crystal; theory; result
PbWO4(101) covered by CuPd(110); ML-r2SCAN+rVV10 with HSE06 band edges; ΦBn 2.25 eV
tetragonal BaSe3(100)/rock-salt NiO(100); ML-r2SCAN+rVV10 with HSE06 band edges; valence band discontinuity ΔEv (positive if higher in the film) 0.03 eV